Estimated by a model fitted to DFT

ML-predicted r²SCAN+rVV10 gives Ta₂AlC(0001) (P6₃/mmc) deposited on SrSe(100) (Fm-3m) (remark: this method failed a lab check: work of separation) a W_sep of 1.24 J m-2.
ML-predicted r²SCAN+rVV10 gives I4/mmm NbPd3(112) on Fm-3m K2SiF6(111) (remark: this method failed a lab check: work of separation) a W_sep of 0.41 J m-2.